Estimates for ideal, clean interfaces

At the surrogate r2SCAN+rVV10 level, PrPt2 (110) [Fd-3m]/Ag5SbS4 (010) [Cmc2_1] (remark: this method failed a lab check: work of separation) shows a work of separation of 2.1 J/m².